# Values estimated by a neural network for possibly hypothetical materials (not simulated directly)

Calculations on CaAs5 [P-3m1] with ML-r²SCAN yield a bulk modulus of 41.2 GPa.
With ML-RPBE, we obtain for a (100)-oriented Mg5Ge2 surface [C2/m] an adsorption energy of CO by RPBE of -0.41 eV.
Calculations on La replacing Pb (La_Pb) in lead telluride (PbTe) [Fm-3m] (in the growth that favours it most) with ML-r²SCAN+rVV10 with HSE06 band edges (remark: further charges may be stable) yield a formation energy with Fermi level in mid gap of -0.14 eV.
Calculations on Dy2O3(110) on Pb(110), lattice match 2 with ML-r²SCAN+rVV10 (remark: this method failed a lab check) yield a work of separation of 0.77 J/m².
With ML-HSE06+SOC, we obtain for the InGaAs (In content 37.5%)/In0.625Ga0.375As0.6875Sb0.3125 heterojunction on a (110) InAs0.5625P0.4375 substrate (remark: this method failed a lab check) a hole barrier from the first layer into the second of -0.24 eV.
Calculations on migration of the Sb interstitial in CSb3 [C2/m] (path: the easiest) with ML-r²SCAN on a learned potential's paths yield a migration barrier of 0.26 eV.
With ML-r²SCAN, we obtain for Ca6ZrSi4 [P-43m] a shear modulus of 24.0 GPa.
With ML-r²SCAN, we obtain for Al3Co12Mo4Pd5 [Pm-3m] a bulk modulus of 198 GPa.
With ML-r²SCAN, we obtain for ScNi2Ga on ZnSe(001) an interface energy of -0.38 J/m².
Calculations on N replacing Ge (N_Ge) in GeSi3 [P-4m2] with ML-HSE06 (remark: further charges may be stable) yield a transition level above valence band (0/-1) of 0.79 eV.
With ML-r²SCAN+rVV10, we obtain for Re(0001) deposited on PbO(001) (remark: this method failed a lab check) a work of separation of 0.95 J/m².
Calculations on amorphous Co67La33 oxide with ML-HSE06 (remark: a learned potential made the glass) yield an estimated gap with tail states of 4.10 eV.
Calculations on Se5O [C2] with ML-r²SCAN+rVV10 yield a shear modulus of 11.1 GPa.
With ML-r²SCAN, we obtain for Hf and Sb on each other's sites in Hf5VSb2 [I4/mcm] (charge: 0) an energy to exchange two nearby atoms of 1.94 eV.
Calculations on Cu(111) on BaF2(110) (fluorite structure) with ML-r²SCAN+rVV10 (remark: this method failed a lab check) yield a work of separation of 0.38 J/m².
With ML-r²SCAN, we obtain for the (001) surface of strontium yttrium tantalate (Sr2YTaO6) [P21] a surface energy of 1.18 J/m².